Fm-3m Co(100) on C2/m HgCdO2(100)
functional: ML-r²SCAN+rVV10 with HSE06 band edges
remark: this method failed a lab check
Schottky barrier Φn: 0.14 eV

tetragonal Hf₅Te₄ (100)/cubic RuSi (100)
functional: ML-r²SCAN+rVV10 with HSE06 band edges
remark: this method failed a lab check
Schottky barrier Φn: 0.46 eV

Pm-3m TiRu(110) on R-3m RbDyO2(10-14), fit 2
functional: ML-r²SCAN+rVV10 with HSE06 band edges
remark: this method failed a lab check; 4f levels left out
Schottky barrier Φn: 1.19 eV

cubic RuAl (110)/orthorhombic AlTaO₄ (010)
functional: ML-r²SCAN+rVV10 with HSE06 band edges
remark: this method failed a lab check
Schottky barrier Φn: 1.24 eV

P63/mmc Ti(10-10) on Fm-3m CrN(100)
functional: ML-r²SCAN+rVV10 with HSE06 band edges
remark: this method failed a lab check
Schottky barrier Φn: 0.45 eV

C2/c Cu6Sn5(001) on Cmcm Ta3N5(001)
functional: ML-r²SCAN+rVV10 with HSE06 band edges
remark: this method failed a lab check
Schottky barrier Φn: 0.36 eV

Pm-3m FeCo(110) on R-3 CaPtF6(01-12)
functional: ML-r²SCAN+rVV10 with HSE06 band edges
remark: this method failed a lab check
Schottky barrier Φn: 1.39 eV

cubic LaPd₃ (100)/cubic CdF₂ (111)
functional: ML-r²SCAN+rVV10 with HSE06 band edges
remark: this method failed a lab check
Schottky barrier Φn: 0.20 eV

Cmcm ZrSi2(010) on I-42d CuPN2(101)
functional: ML-r²SCAN+rVV10 with HSE06 band edges
remark: this method failed a lab check
Schottky barrier Φn: 1.85 eV

orthorhombic ScGe (010)/cubic CaS (100)
functional: ML-r²SCAN+rVV10 with HSE06 band edges
remark: this method failed a lab check
Schottky barrier Φn: 0.43 eV

cubic HoTe (100)/cubic CaS (100), coincidence cell 2
functional: ML-r²SCAN+rVV10 with HSE06 band edges
remark: this method failed a lab check; 4f levels left out
Schottky barrier Φn: 0.48 eV

Pnma Cr3C2(001) on Fd-3m C(111)
functional: ML-r²SCAN+rVV10 with HSE06 band edges
remark: this method failed a lab check
Schottky barrier Φn: 4.33 eV

Immm Nb3B4(001) on R-3m B6O(01-12), fit 2
functional: ML-r²SCAN+rVV10 with HSE06 band edges
remark: this method failed a lab check
Schottky barrier Φn: 1.22 eV

face-centered cubic Al (110)/hexagonal LiO (101̄0)
functional: ML-r²SCAN+rVV10 with HSE06 band edges
remark: this method failed a lab check
Schottky barrier Φn: 1.99 eV

MAX-phase Ti₂GaN (0001)/orthorhombic LaYO₃ (110)
functional: ML-r²SCAN+rVV10 with HSE06 band edges
remark: this method failed a lab check
Schottky barrier Φn: 2.02 eV

hexagonal WN (101̄0)/monoclinic La₂SiO₅ (100)
functional: ML-r²SCAN+rVV10 with HSE06 band edges
remark: this method failed a lab check
Schottky barrier Φn: 3.03 eV

Pnnm Pd2B(010) on Fm-3m Li2Te(111)
functional: ML-r²SCAN+rVV10 with HSE06 band edges
remark: this method failed a lab check
Schottky barrier Φn: 1.52 eV

hexagonal PtSb (101̄0)/zircon-type ZrSiO₄ (110)
functional: ML-r²SCAN+rVV10 with HSE06 band edges
remark: this method failed a lab check
Schottky barrier Φn: 2.14 eV

Pnma Ir2Si(100) on P21/c La2SiO5(010)
functional: ML-r²SCAN+rVV10 with HSE06 band edges
remark: this method failed a lab check
Schottky barrier Φn: 2.83 eV

body-centered cubic Na (110)/orthorhombic SrZrO₃ (010)
functional: ML-r²SCAN+rVV10 with HSE06 band edges
remark: this method failed a lab check
Schottky barrier Φn: 0.48 eV

Fd-3m LuRh2(100) on I-42d CuAlTe2(001)
functional: ML-r²SCAN+rVV10 with HSE06 band edges
remark: this method failed a lab check
Schottky barrier Φn: 1.56 eV

TaN (101̄0) [P6̄2m]/anosovite-type Ta₃N₅ (110)
functional: ML-r²SCAN+rVV10 with HSE06 band edges
remark: this method failed a lab check
Schottky barrier Φn: 0.29 eV

Pm-3m AuZn(110) on Pnma Zr3N4(100)
functional: ML-r²SCAN+rVV10 with HSE06 band edges
remark: this method failed a lab check
Schottky barrier Φn: 0.31 eV

NaCl-type InTe (100)/orthorhombic Ba₂In₂O₅ (100)
functional: ML-r²SCAN+rVV10 with HSE06 band edges
remark: this method failed a lab check
Schottky barrier Φn: 0.78 eV